Compound; Symmetry; System; Method; Result
SrNi4Sb6; C2/c; -; ML-r2SCAN meta-GGA; TD 273 K
Ba2TaGePO8; Pnma; -; ML-r2SCAN meta-GGA; max. phonon frequency 1115 cm^-1
BaZn3PmGaO7; P6_3mc; -; ML-r2SCAN shifted to the HSE06 gap; 589 nm absorption coefficient due to k-conserving transitions 0.0 per μm
Sn2O3; C2/m; -; ML-HSE06 hybrid DFT; refractive index n 2.22
C14H26Cu2Cl4O10; P-1; -; ML-r2SCAN+rVV10; elastic stiffness constant C12 10 GPa
Sr7In14SnCl30; Amm2; for T = 300 K; ML-r2SCAN+rVV10; phonon frequency at which cumulative κ_lat reaches 90% of the total 109 cm^-1
Bi5P2SO; P6_3/mcm; -; ML-r2SCAN meta-GGA; unscreened plasma energy (minimum over polarisation directions) 2.40 eV
Hg3Ni2Zn; P4/mmm; -; ML-r2SCAN meta-GGA; L* value 78.7